Machine-learning estimates (not simulated directly):

With ML-r2SCAN, we obtain for melt-quenched amorphous Si0.52Y0.32Mg0.16OxNy (N/(N+O) = 0.07) (remark: a learned potential made the glass) a formation energy of -3.1 eV/atom.

With ML-r2SCAN, we obtain for melt-quenched amorphous Si0.67Al0.26Ta0.07OxNy (N/(N+O) = 0.06) (remark: a learned potential made the glass) a formation energy of -2.8 eV/atom.

Calculations on amorphous Ta44Al34Si22 oxide with ML-r2SCAN (remark: a learned potential made the glass) yield a formation energy of -3.0 eV/atom.

Calculations on melt-quenched amorphous Si0.52La0.48OxNy (N/(N+O) = 0.21) with ML-r2SCAN (remark: a learned potential made the glass) yield a formation energy of -2.9 eV/atom.